Surrogate-model predictions for possibly hypothetical materials:

Q: What does an ML model of the study of adsorption in HSE06+D4 (starting from r²SCAN's structures) give for a CaCu$_3$Al$_2$(11-20) slab (P6/mmm)?
A: The H adsorption energy (HSE06+D4) is -0.68 eV.

Task: estimate the ML model of the study of adsorption in HSE06+D4 (starting from r²SCAN's structures) result for an InGe$_4$(01-11) slab (P-3).
Answer: O adsorption energy (HSE06+D4) 0.10 eV